## NbHoO4 (space group Cmm2)
ML-r2SCAN+U results
remark: without LO-TO splitting
top zone-centre optical mode: 829 1/cm